Neural-network predictions for possibly hypothetical materials.

## ThZr$_{2}$ (Cmcm)
ML-DFT-r2SCAN results
bulk modulus: 75 GPa

## Li$_{2}$ScInCl$_{6}$ (R$\bar{3}$)
ML-r²SCAN+rVV10 results
mean electron mass: 2.8 m_e